{"formula": "ZrSiTe/1L WS2", "xc": "ML-r²SCAN+rVV10 with HSE06 band edges", "remark": "this method failed a lab check", "n-type Schottky barrier [eV]": 1.14}
{"formula": "Ag2InGaO4", "sg": "P-3m1", "case": "In antisite on the Ag site", "xc": "ML-HSE06", "remark": "further charges may be stable", "transition level ε(+/0) measured from the VBM [eV]": 1.22}
{"formula": "FeCo2Si on SiGe(110)", "xc": "ML-r²SCAN with HSE06 band edges", "remark": "this method failed a lab check", "n-type Schottky barrier [eV]": 0.65}
{"formula": "Tl16Hg7OsTe16", "sg": "P1", "xc": "ML-r²SCAN+rVV10", "modulus of rigidity (G) [GPa]": 7.7}